Crystal  Space group  System  Functional  Remark  Result
lanthanum tungsten nitride  C2/c  -  ML-DFT (r2SCAN)  -  electronic permittivity by r2SCAN 6.41
F₆NiPt  P1̄  (101̄) surface, from the bulk band edges  ML-DFT (r2SCAN)  -  ionization energy 8.71 eV
Hf(0001) on LaAlO3(11−20) (rhombohedral perovskite structure)  -  -  ML-r²SCAN+rVV10  this method failed a lab check  work of separation 2.14 J/m²
Fe6Ni  R-3m  (10-14) surface  ML-DFT (r2SCAN)  -  surface energy 2.60 J/m²
melt-quenched amorphous GeTeS (atomic ratio Ge:Te:S = 48:31:21)  -  -  ML-r²SCAN+rVV10  a learned potential made the glass  density 4.84 g/cm³
Mg2Cd3TeS4  I-4m2  -  ML-r²SCAN+rVV10  without LO-TO splitting  highest zone-center phonon 358 cm⁻¹
zinc orthotitanate  Imma  Ti and Zn on each other's sites, charge: 0  ML-DFT (r2SCAN)  -  energy to exchange two nearby atoms 0.20 eV
Al0.9375Ga0.0625P0.75Sb0.25/Cd0.25Mg0.75S on ZnSe(001)  -  -  ML-HSE06+SOC  this method failed a lab check  hole barrier from the first layer into the second 2.07 eV
Ba₂F₆Mg  Cmce  (311) surface, from the bulk band edges  ML-DFT (r2SCAN)  -  ionization energy 8.41 eV
amorphous Sn49In28Al16Si7 oxide  -  -  ML-r²SCAN+rVV10  a learned potential made the glass  formation energy -2.05 eV/atom
AGSe  I4̄2d  Sr replacing Ag (SrAg)  ML-r²SCAN with HSE06 band edges  further charges may be stable  transition level above valence band (+1/0) 1.39 eV
interface of LaScO₃ with KNb₀.₇₅Sb₀.₂₅O₃ grown on NdGaO₃(001)  -  -  an ML model of a dielectric-dependent hybrid+SOC  this method failed a lab check  hole barrier from the first layer into the second 0.40 eV
Al(111) (Fm3̄m) contact on Cs₂GeF₆(110) (Fm3̄m), fit 2  -  -  ML-r²SCAN+rVV10 with HSE06 band edges  this method failed a lab check  electron barrier 1.68 eV
CdS₁₆W₇Zn  Imm2  -  ML-r²SCAN+rVV10  -  mean lattice thermal conductivity with one isotope of each element at 300 K by the Boltzmann equation in r2SCAN 16.4 W/(m K)
O₇Sc₂Ti₂  Amm2  (100) surface  ML-DFT (r2SCAN)  -  surface energy 1.00 J/m²
amorphous Si72Sr19Ti9 oxynitride with 59% N  -  -  ML-r²SCAN+rVV10  a learned potential made the glass  Young's modulus 128 GPa
InMgN₂  P4/mmm  -  ML-DFT (r2SCAN)  -  predicted band gap 0.00 eV
CaLa₃O₆Zr₄  R3̄m  -  ML-optB86b-vdW  -  predicted band gap 0.00 eV
Mg₄Pd₃Pt  Pm  -  ML-DFT (r2SCAN)  -  plasma frequency 5.83 eV
AsGaS₄  I222  Mg replacing Ga (MgGa)  ML-hybrid DFT (HSE06)  further charges may be stable  transition level above valence band (0/-1) 0.73 eV
Ba₂Ca₄Pb₇S₁₄Sn  P1  Li replacing Ca (LiCa), optimal growth conditions for forming the defect  ML-r²SCAN with HSE06 band edges  further charges may be stable  formation energy with Fermi level in mid gap -0.29 eV
GaLaSe₃  Pna2₁  -  ML-hybrid DFT (HSE06)  -  electronic permittivity 7.25
NiO₆TeZn  P3̄1c  -  ML-r²SCAN+U and HSE06  -  electronic permittivity 5.55
YScO₃(100) (Pnma) on FeS₂(100) (Pa3̄)  -  -  ML-r²SCAN+rVV10 with HSE06 band edges  -  valence offset (film less substrate) -1.66 eV
Ca₄In₂O₁₀ScY  Cmc2₁  -  ML-DFT (r2SCAN)  -  formation energy -2.99 eV per atom
Ca₃Cu₈O₁₁  P2/m  -  ML-r²SCAN+U  -  shear modulus 46.7 GPa
Co(0001) on TiO2-ended SrTiO3(001) (cubic perovskite structure)  -  -  ML-r²SCAN+rVV10 with HSE06 band edges  -  electron barrier 0.35 eV
Fm-3m SrTe(100) on P21/c LaTaO4(100)  -  -  ML-r²SCAN+rVV10  this method failed a lab check  work of separation 0.67 J/m²
B₁₂ScW₄Y  R3̄m  -  ML-DFT (r2SCAN)  -  predicted band gap 0.00 eV
BVO  I4₁/a  Zn replacing vanadium (Zn_{V})  ML-r²SCAN with HSE06 band edges  further charges may be stable  transition level above valence band (+1/0) 0.66 eV
monolayer MoS₂/Re(101̄0)  -  -  ML-r²SCAN+rVV10  -  unrelaxed work of separation 1.85 J/m²
C₃Co₄P₃S₂Y₁₂  P2/m  (101̄) surface  ML-DFT (r2SCAN)  -  adsorption energy of CO by r2SCAN -2.48 eV